Formula; Space group; System; Method; Remark; Ionisation energy [eV]
Na₂CdTiO₄; I-4; (100) surface plane, from the bulk band edges; ML-r²SCAN; -; 6.21
CaBiO₂I; Cmcm; (130) surface plane, from the bulk band edges; ML-r²SCAN; -; 5.64
Ag₂BeGeS₄; Cc; (13-3) surface plane, from the bulk band edges; ML-HSE06; -; 6.54
KCaP₃O₉; P-6c2; (11-22) surface plane, from the bulk band edges; ML-HSE06; -; 8.61
Zn₃Zr₄(PO₄)₆; P-1; (001) surface plane, from the bulk band edges; ML-r2SCAN+U; -; 5.89
Pu3V3Sb3Mo2O24; P21/c; (001) surface, from the bulk band edges; ML-HSE06; -; 7.47
perovskite ScRhO₃; -; (001) surface plane, from the bulk band edges; ML-HSE06; -; 5.78
Nd₆SeO₁₂; R-3; (11-20) surface plane, from the bulk band edges; ML-HSE06; 4f levels left out; 4.79
Cu₂P₂O₇ (copper(II) diphosphate); Fdd2; (110) surface plane, from the bulk band edges; ML-r²SCAN; -; 7.52
CaScTaO5; C2/c; (11-2) surface, from the bulk band edges; ML-r²SCAN; -; 7.15
BaCa₂Mg₃SiSe₂S₆; P2₁/m; (011) surface plane, from the bulk band edges; ML-HSE06; -; 5.59
Li₃Ca₂PaS₆; C2/m; (10-1) surface plane, from the bulk band edges; ML-r²SCAN; -; 5.62
TeSe₂; P-1; (111) surface plane, from the bulk band edges; ML-r²SCAN; -; 5.18
Ba₄P₂O; I4mm; (110) surface plane, from the bulk band edges; ML-r²SCAN; -; 2.15
ZnBeS₂; Pna2₁; (010) surface plane, from the bulk band edges; ML-HSE06; -; 6.91
RuWO₄; P2₁2₁2; (010) surface plane, from the bulk band edges; ML-HSE06; -; 6.34
KY(NH₂)₄; C2/c; (20-1) surface plane, from the bulk band edges; ML-r²SCAN; -; 4.25
Sr₂In₂O₅; Ima2; (211) surface plane, from the bulk band edges; ML-HSE06; -; 4.95
Th(HPO₃)₂; P-3m1; (01-11) surface plane, from the bulk band edges; ML-HSE06; -; 8.25
Ga2SiS3; P-1; (01-1) surface, from the bulk band edges; ML-HSE06; -; 5.49
ZrO₂ (zirconium(IV) oxide); Pnma; (100) surface plane, from the bulk band edges; ML-r²SCAN; -; 7.49
CuSbS₂ (copper antimony disulphide); Pnma; (001) surface plane, from the bulk band edges; ML-r2SCAN+rVV10; -; 5.01
Ba₂IrTaO₆; Fm-3m; (100) surface plane, from the bulk band edges; ML-r²SCAN; -; 3.00
Rb₃SmP₂S₈; P2₁; (001) surface plane, from the bulk band edges; ML-HSE06; 4f levels left out; 5.07
La₅Si₃N₉; Cmce; (001) surface plane, from the bulk band edges; ML-HSE06; -; 4.76
BaSr₂GaO₄H; I4/mcm; (112) surface plane, from the bulk band edges; ML-HSE06; -; 4.36
Tl₄HgF₄; I4/m; (101) surface plane, from the bulk band edges; ML-HSE06; -; 5.38
Ti3GeO8; Immm; (101) surface, from the bulk band edges; ML-r²SCAN; -; 7.48
As₂S₃ (arsenious sulfide); R-3m; (01-111) surface plane, from the bulk band edges; ML-r2SCAN+rVV10; -; 5.45
Y₂CuHS₄; P-6m2; (0001) surface plane, from the bulk band edges; ML-HSE06; -; 5.93
GaPO₄ (gallium(III) phosphate); Ibam; (010) surface plane, from the bulk band edges; ML-HSE06; -; 10.01
AsSbS3; Pnma; (101) surface, from the bulk band edges; ML-r2SCAN+rVV10; -; 5.73